Surrogate-model predictions

monoclinic HfO2 [P21/c], nearest-neighbour pair of Nb on the Hf sublattice and one Na atom in an interstitial position by ML-predicted HSE06 -> binding energy at E_F = mid-gap -0.08 eV
theta-Al2O3, La_Al-Zr_Al complex by surrogate HSE06 -> binding energy (positive if they attract) (La_Al(+1) + Zr_Al(+1) → La_Al–Zr_Al(+2)) -0.1 eV